Surrogate-model predictions

Compound, Theory, Remark, Ideal work of separation [J/m2]
film of monoclinic MoO₂(010) on oP₁₀-CrB₄(001), ML-estimated r2SCAN+rVV10, -, 2.84
film of β-Co(100) on rhombohedral MgTiO₃(011̄2), ML-estimated r2SCAN+rVV10, this method failed a lab check: work of separation, 1.38
film of monoclinic Pt₅Se₄(001) on hexagonal La(0001), ML-estimated r2SCAN+rVV10, -, 2.74
film of trigonal Ge₂As₂Te₅(0001) on zircon-type CaCrO₄(101), ML-estimated r2SCAN+rVV10, -, 0.31